ML estimates for materials that may not exist.

* Be6B2S (Immm): ML-r2SCAN meta-GGA interband contribution to ε2 at 1.25 eV 6.2
* AlGa5Rh2 (Pbam): ML-r2SCAN meta-GGA interband contribution to ε2 at 1.25 eV 26.2
* Ag2ZnAl3Th4 (P4/mbm): ML-r2SCAN meta-GGA interband contribution to ε2 at 1.25 eV 41.4
* AuLi2Sc2 (P4/mbm): ML-r2SCAN meta-GGA interband contribution to ε2 at 1.25 eV 22.2
* Bi2Al3Ti3Ba4As10 (Pmm2): ML-r2SCAN+rVV10 interband contribution to ε2 at 1.25 eV 7.5
* Pd5Ge (Cmmm): ML-r2SCAN meta-GGA interband contribution to ε2 at 1.25 eV 39.3
* TiBa2Te3S (Immm): ML-r2SCAN+rVV10 interband contribution to ε2 at 1.25 eV 7.9
* InRh2RuB (P4/mmm): ML-r2SCAN meta-GGA interband contribution to ε2 at 1.25 eV 29.7
* Mn9Pd3Y (C2/m): ML-r2SCAN meta-GGA interband contribution to ε2 at 1.25 eV 32.0
* Al3Ni6V (P2_1/m): ML-r2SCAN meta-GGA interband contribution to ε2 at 1.25 eV 35.1
* RhIrCu4Mg16 (Immm): ML-r2SCAN meta-GGA interband contribution to ε2 at 1.25 eV 25.9
* PbGa5Zn (P4/mmm): ML-r2SCAN meta-GGA interband contribution to ε2 at 1.25 eV 61
* SnAg3Y3Se8 (R-3m): ML-r2SCAN+rVV10 interband contribution to ε2 at 1.25 eV 1.02
* CuAu2Zn9 (P4/mmm): ML-r2SCAN meta-GGA interband contribution to ε2 at 1.25 eV 28.3
* PdNi3Mg4 (R-3m): ML-r2SCAN meta-GGA interband contribution to ε2 at 1.25 eV 16.3
* U3Si (Pm-3m): ML-r2SCAN meta-GGA interband contribution to ε2 at 1.25 eV 60
* Sn4W3AlY2 (P-4m2): ML-r2SCAN meta-GGA interband contribution to ε2 at 1.25 eV 20.7
* Fe10YSr (Pmmm): ML-r2SCAN meta-GGA interband contribution to ε2 at 1.25 eV 24.7
* InMgScCa (F-43m): ML-r2SCAN meta-GGA interband contribution to ε2 at 1.25 eV 23.7
* Ba2MgCd6 (P-3m1): ML-r2SCAN meta-GGA interband contribution to ε2 at 1.25 eV 29.0
* Pt2Zn5La7Sr (P1): ML-r2SCAN meta-GGA interband contribution to ε2 at 1.25 eV 32.9
* NbAgTe2 (Cm): ML-r2SCAN+rVV10 interband contribution to ε2 at 1.25 eV 9.9
* NiTh6As2 (Immm): ML-r2SCAN meta-GGA interband contribution to ε2 at 1.25 eV 41.4
* Au3SnZr (F222): ML-r2SCAN meta-GGA interband contribution to ε2 at 1.25 eV 35.0
* Cu3CaLa (P3m1): ML-r2SCAN+rVV10 interband contribution to ε2 at 1.25 eV 29.1
* V2GaAs3Pd3 (F-43m): ML-r2SCAN meta-GGA interband contribution to ε2 at 1.25 eV 21.9
* Mg6GaSi2Ir3 (I4/mcm): ML-r2SCAN meta-GGA interband contribution to ε2 at 1.25 eV 15.8
* GaAsPd3 (R-3m): ML-r2SCAN meta-GGA interband contribution to ε2 at 1.25 eV 34.0
* Ir2Ga2V2Pr2O3 (Cm): ML-r2SCAN meta-GGA interband contribution to ε2 at 1.25 eV 16.4
* Al4Ti6TaMg7Pr24 (P-3m1): ML-r2SCAN meta-GGA interband contribution to ε2 at 1.25 eV 37.4
* O2GeSb (P2_1/m): ML-r2SCAN meta-GGA interband contribution to ε2 at 1.25 eV 5.45
* Co12Fe3ScGe5 (C2/m): ML-r2SCAN meta-GGA interband contribution to ε2 at 1.25 eV 30.6